{"formula": "YS on BeTe(001)", "xc": "ML-DFT-r2SCAN", "interfacial energy γ [J m-2]": -0.32}
{"formula": "V3Sn/Si(110) contact", "xc": "ML-DFT-r2SCAN", "interfacial energy γ [J m-2]": 0.26}
{"formula": "TiB2 on BeTe(110)", "xc": "ML-DFT-r2SCAN", "interfacial energy γ [J m-2]": 2.21}
{"formula": "Au5Sn/6H-SiC(0001) contact", "xc": "ML-DFT-r2SCAN", "interfacial energy γ [J m-2]": 1.15}
{"formula": "MgEr/GaAs(110) contact", "xc": "ML-DFT-r2SCAN", "interfacial energy γ [J m-2]": -1.89}
{"formula": "HfSi2/InAlAs2(110) contact", "xc": "ML-DFT-r2SCAN", "interfacial energy γ [J m-2]": 0.70}
{"formula": "PdZn/AlSb(110) contact", "xc": "ML-DFT-r2SCAN", "interfacial energy γ [J m-2]": 0.45}
{"formula": "TiGe2/GaN(0001) contact", "xc": "ML-DFT-r2SCAN", "interfacial energy γ [J m-2]": 1.05}
{"formula": "WIr3/AlGaN2(10-10) contact", "xc": "ML-DFT-r2SCAN", "interfacial energy γ [J m-2]": 2.69}
{"formula": "YIn3 on GaAs(001)", "xc": "ML-DFT-r2SCAN", "interfacial energy γ [J m-2]": 0.11}
{"formula": "Nb3Ga2/ZnS(001) contact", "xc": "ML-DFT-r2SCAN", "interfacial energy γ [J m-2]": 0.74}
{"formula": "AuIn2/ZnS(110) contact", "xc": "ML-DFT-r2SCAN", "interfacial energy γ [J m-2]": 0.74}